Estimated by a model fitted to DFT

## HfO2 in #29, Sr(Hf)-Be(i) pair
ML-predicted DFT-HSE06 results
remark: shallow levels aren't counted
transition level above valence band (-2/-4): 5.72 eV